| formula | space group | case | method | remark | result |
|---|---|---|---|---|---|
| monoclinic CeSbSe3 | No. 11 | Sb_i, growth conditions giving the lowest defect formation energy | ML-r²SCAN+rVV10 with HSE06 band edges | further charges may be stable | E_form (E_F at midgap) 1.67 eV |
| trigonal Pt2Ba5O9 | No. 150 | Pr_Ba, growth conditions giving the lowest defect formation energy | ML-r²SCAN with HSE06 band edges | further charges may be stable | E_form (E_F at midgap) 0.54 eV |
| Li2Al2Se3S | C2 | Se vacancy, in the growth that favours it most | ML-r²SCAN+rVV10 with HSE06 band edges | further charges may be stable | E_form (E_F at midgap) 1.89 eV |
| monoclinic NbYO4 | No. 15 | F_O, growth conditions giving the lowest defect formation energy | ML-r²SCAN with HSE06 band edges | further charges may be stable | E_form (E_F at midgap) -0.51 eV |
| rhombohedral AcOF | No. 166 | V_F, growth conditions giving the lowest defect formation energy | ML-r²SCAN with HSE06 band edges | further charges may be stable | E_form (E_F at midgap) -1.09 eV |
| Rb6ZnSe4 | P63mc | I on Se's site | an ML model of the study of a defect (r²SCAN+rVV10, against HSE06's band edges) | further charges may be stable | defect formation enthalpy at mid-gap E_F under the growth conditions most favourable to the defect 0.04 eV |
| monoclinic Y2SiTe4 | No. 14 | V_Si, growth conditions giving the lowest defect formation energy | ML-r²SCAN+rVV10 with HSE06 band edges | further charges may be stable | E_form (E_F at midgap) 0.59 eV |
| orthorhombic Sc2MgS4 | No. 62 | S_i, growth conditions giving the lowest defect formation energy | ML-r²SCAN with HSE06 band edges | further charges may be stable | E_form (E_F at midgap) 1.11 eV |
| monoclinic AlGa2InO6 | No. 15 | C_i | an ML model of the study of a defect (r²SCAN, against HSE06's band edges) | further charges may be stable | defect formation enthalpy at mid-gap E_F under the growth conditions most favourable to the defect 3.13 eV |
| monoclinic IrRhTi2As2 | No. 6 | S_As, growth conditions giving the lowest defect formation energy | ML-r²SCAN with HSE06 band edges | further charges may be stable | E_form (E_F at midgap) 1.68 eV |
| Au4S9 | Pca21 | Au vacancy, in the growth that favours it most | ML-r²SCAN+rVV10 with HSE06 band edges | further charges may be stable | E_form (E_F at midgap) 0.46 eV |
| Al2Te2Se | Cmc21 | Mg on Al's site | an ML model of the study of a defect (r²SCAN+rVV10, against HSE06's band edges, with one trapped carrier's self-interaction removed) | further charges may be stable | defect formation enthalpy at mid-gap E_F under the growth conditions most favourable to the defect 0.31 eV |